Calculated results with some random noise added

Calculations on C on O's site next to a vacancy of O in monoclinic HfO2 (space group P21/c) with approximate HSE06 yield a binding energy for C_O(-2) + v_O(+1) → C_O–v_O(-1) of 1.27 eV.